Neither calculated nor measured, every value below is a machine-learned model's estimate of what the named method would find. Some random noise has been added.

The estimated r2SCAN number for the relaxed film-substrate work of separation of Al3Sc(111)/B-ended aluminium diboride-type HfB2(0001) with Cl at a coverage of 0.81 ML between film and substrate (remark: not checked against measurements) is 0.3 J/m².
The estimated r2SCAN prediction for the impurity-modified work of separation of an overlayer of Pd(001) on rock salt-type NbN(001) with 6.2e14 Cl atoms per square centimetre at the buried interface (remark: not checked against measurements) is about 0.5 J/m2.
The estimated r2SCAN result for the relaxed work of separation (impurity left on the energetically preferred surface) of an interface holding Si at 0.61 monolayer coverage between Rh(111) and Ga2O3(100) (β-gallia structure) (remark: not checked against measurements) is 0.1 J/m2.
Turning to Y(0001)/MoB(112) (α-MoB structure) with N at an areal density of 13.9 nm^-2 between film and substrate (remark: this method has passed no lab check, and failed one on pairs that react), the estimated r2SCAN+rVV10 relaxed separation work (lower of the values for leaving the impurity on the film or on the substrate) amounts to 2.6 J/m².
Based on estimated r2SCAN, the relaxed work of separation (cost per unit area of detaching the film, with the impurity on the more favourable face) for a layer of Mo(110) on a substrate of zircon-type ScPO4(100) with Cl impurities at 1.3e15 cm⁻² sandwiched between them (remark: not checked against measurements) is estimated at about 0.1 J/m2.
Estimated r2SCAN puts the work of separation after relaxation for the NiAl(110)/MoSi2(001) (molybdenum disilicide structure) stack with 1.3e15 atoms/cm² of S between the layers (remark: not checked against measurements) at about 1.79 J/m².
With the estimated r2SCAN+rVV10 functional, the relaxed separation work (lower of the values for leaving the impurity on the film or on the substrate) for ZrC(110) (rock salt structure) coated with Mo(110), with 4.8e14 F atoms per square centimetre at the boundary (remark: this method has passed no lab check, and failed one on pairs that react) works out to 2.27 J/m2.
In estimated r2SCAN, the work of separation associated with the Mo(110)/Ga2O3(100) (β-gallia structure) stack with Mg at an areal density of 10.0 nm^-2 between the layers (remark: not checked against measurements) is 1.3 J/m².
The interfacial work of separation obtained with estimated r2SCAN for Ta(110) on ZrN(001) (rock salt structure) with H at a coverage of 0.43 ML trapped beneath the film (remark: not checked against measurements) is about 2.1 J/m².
The estimated r2SCAN result for the interfacial work of separation of an overlayer of Cu(001) on rock salt-type VN(110) with 4.9 atoms of C per square nanometre at the buried interface (remark: not checked against measurements) is 2.0 J/m2.
Note on Ti(0001) on rock salt-type HfC(001) with 8.4e14 atoms/cm² of Cl between them (remark: not checked against measurements): relaxed work of separation with estimated r2SCAN is 0.19 J/m².
